Within ML-r2SCAN+rVV10, a-Ti₀.₆₈Y₀.₃₂O₁.₈₄ (remark: a learned potential made the glass) is found to have a modulus of elasticity in tension of 122 GPa.
Within ML-r²SCAN, Be in the Al matrix (T = 500 K) is found to have an intergranular segregation free energy of -0.38 eV.
the In₀.₁₂₅Ga₀.₈₇₅As/Al₀.₃₁₂₅Ga₀.₆₈₇₅Sb heterojunction, (001) orientation, at the in-plane lattice constant of InP was studied in ML-HSE06+SOC (remark: this method failed a lab check), where its valence band offset of In₀.₁₂₅Ga₀.₈₇₅As with respect to Al₀.₃₁₂₅Ga₀.₆₈₇₅Sb equals -0.57 eV.
MnZn₅Fe₇Ir (P321) was studied in ML-r²SCAN, where its heat of formation equals 0.00 eV atom⁻¹.
FeB4 on InGaP2(110) was studied in ML-r2SCAN with HSE06 band edges (remark: this method failed a lab check), where its n-type barrier height equals 0.70 eV.
Within ML-r2SCAN+rVV10, PtHfS₄ (P-3m1) (temperature: 300) is found to have a mean κ_lat at 300 K with no phonon–isotope scattering (r2SCAN phonon BTE) of 29.3 W/m·K.
Zr₄Pt (I4/m) was studied in ML-r²SCAN, where its shear modulus G equals 39.3 GPa.
Te in the Cu matrix (T = 700 K) was studied in ML-r²SCAN, where its intergranular segregation free energy equals -0.93 eV.
Within ML-r2SCAN+rVV10 with HSE06 band edges, monolayer GaTe on a Ti₂CCl₂ electrode (remark: this method failed a lab check) is found to have an n-type barrier height of 1.13 eV.
MnAl2SeS3 (P1) was studied in ML-HSEsol, where its predicted energy gap equals 3.71 eV.
a-Mg₀.₆₉Ca₀.₂₃Zr₀.₀₈O₁.₀₈ was studied in ML-r2SCAN+rVV10 (remark: a learned potential made the glass), where its density (d) equals 3.19 g/cc.
Within ML-r2SCAN+rVV10, CsMg4P3 (P4/mmm) is found to have a conduction-band effective mass of 0.39 m_e.